Estimated by a model fitted to DFT

formula & symmetry & case & method & remark & result \\
\hline
monoclinic ZrO2 & - & silver–titanium defect pair (Ag_Zr–Ti_Zr) & ML-HSE06 hybrid DFT & shallow levels aren't counted & double acceptor level (−2/−1) below Ec 3.46 eV \\
cubic In2O3 & - & gallium–lanthanum defect pair (Ga_In–La_In) & ML-estimated HSE06 hybrid DFT & shallow levels aren't counted & donor level (0/+1) below Ec 2 eV \\
tetragonal O4 Si1 Zr1 & I4_1/amd & tungsten–vacancy defect pair (W_Zr–V_O) & ML-estimated HSE06 hybrid DFT & shallow levels aren't counted & donor level (0/+1) below Ec 2.31 eV \\
zincblende AlAs & F-43m & silicon–tantalum defect pair (Si_Al–Ta_Al) & ML-predicted HSE06 hybrid DFT & shallow levels aren't counted & triple donor level (+2/+3) below Ec 1.54 eV \\
beta-Si3N4 & P63/m & Ga on Si's site next to Hf on Si's site & ML-HSE06 hybrid DFT & shallow levels aren't counted & double acceptor level (−2/−1) below Ec 0.52 eV \\
wurtzite GaN & P6_3mc & bromine–phosphorus defect pair (Br_N–P_Ga) & surrogate HSE06 hybrid DFT & shallow levels aren't counted & transition level (0/+2) below Ec 0.29 eV \\
wurtzite AlN & P6_3mc & arsenic–boron defect pair (As_N–B_Al) & surrogate HSE06 hybrid DFT & shallow levels aren't counted & double donor level (+1/+2) below Ec 4.41 eV \\
quartz (SiO2) & P3_221 & carbon–lutetium defect pair (C_O–Lu_Si) & ML-HSE06 hybrid DFT & shallow levels aren't counted & triple acceptor level (−3/−2) below Ec 1.68 eV \\
tetragonal Hf1 O4 Si1 & I4_1/amd & tellurium–titanium defect pair (Te_O–Ti_Hf) & ML-HSE06 hybrid DFT & shallow levels aren't counted & transition level (+2/+4) below Ec 6.44 eV \\
diamond-cubic Ge & - & phosphorus–sodium defect pair (P_Ge–Na_i) & ML-HSE06 hybrid DFT & shallow levels aren't counted & transition level (0/+2) below Ec 0.23 eV \\
α-Al2O3 & R-3c & Cl on O's site next to Mn on Al's site & estimated HSE06 hybrid DFT & shallow levels aren't counted & triple donor level (+2/+3) below Ec 7.8 eV \\
B4 ZnO & - & beryllium–beryllium defect pair (Be_Zn–Be_Zn) & estimated HSE06 hybrid DFT & shallow levels aren't counted & donor level (0/+1) below Ec 2.14 eV \\
cubic C & Fd-3m & boron–silicon defect pair (B_C–Si_C) & estimated HSE06 hybrid DFT & shallow levels aren't counted & donor level (0/+1) below Ec 5.01 eV \\